Calculated results with some random noise added

With approximate HSE06, we obtain for C_O-Ti_Hf in polar orthorhombic hafnium(IV) oxide in Pca2_1, No. 29 a binding energy of the complex for C_O[2+] + Ti_Hf[0] → (C_O–Ti_Hf)[2+] (positive = bound) of 2.1 eV.